Neural-network predictions for materials that may not exist (not simulated directly):

[ML-DFT (r2SCAN)] HfPd deposited on silica (remark: a learned potential made the glass; this method failed a lab check): effective work function = 4.0 eV
[ML-DFT (r2SCAN)] tetragonal TbLiF2 (P4/nmm, tetragonal): formation energy = -3.1 eV/atom
[ML-DFT (r2SCAN)] tetragonal Mo15Ga6Al3Nb18Pr10 (P4/nmm, tetragonal) (remark: 4f levels left out): predicted band gap = 0.0 eV
[ML-DFT (r2SCAN)] orthorhombic Bi3Te (Pmmm, orthorhombic): bulk modulus = 48 GPa
[ML-HSEsol] AuGa3O6 (P21/c): predicted band gap = 3.2 eV
[ML-r²SCAN with HSE06 band edges] monoclinic CuSr4O5 (C2/m, monoclinic), copper-on-strontium antisite defect, in the growth that favours it most (remark: further charges may be stable): formation energy with Fermi level in mid gap = 1.3 eV
[an ML model of a dielectric-dependent hybrid+SOC] β-Ga2O3–β-AlGa0.75In0.25O3 heterointerface, coherently strained to (−201)-oriented β-Ga2O3 (remark: this method failed a lab check): hole barrier from the first layer into the second = 0.0 eV
[ML-DFT (r2SCAN)] Zr3GaC (P-3m1), (21-30) surface: work function = 3.3 eV
[ML-DFT (r2SCAN)] SrPt2Zn2 (I4/mmm): predicted band gap = 0.0 eV
[ML-r²SCAN+rVV10] amorphous SnO2-In2O3-ZrO2 (molar ratio 59.6:17:23.4) (remark: a learned potential made the glass): formation energy = -2.2 eV/atom
[ML-DFT (r2SCAN)] (001) monoclinic Ga4Pt3Rh surface (P2/m, monoclinic): surface energy = 1.1 J/m2
[ML-DFT (r2SCAN)] orthorhombic Mn2CaPN (Cmcm, orthorhombic): formation energy = -0.9 eV/atom
[ML-r²SCAN+rVV10] triclinic CSe (P1, triclinic): hole mass = 1.2 m_e
[ML-DFT (r2SCAN)] PbTiO3 (Amm2), (011) surface: surface energy = 0.9 J/m2
[ML-r²SCAN+rVV10 with HSE06 band edges] bcc radium(110) on a tetragonal Ca4As2O(001) substrate (remark: this method failed a lab check): electron barrier = 0.1 eV
[ML-DFT (r2SCAN)] PbIn on amorphous HfO2 (remark: a learned potential made the glass): unrelaxed work of separation = 0.3 J/m²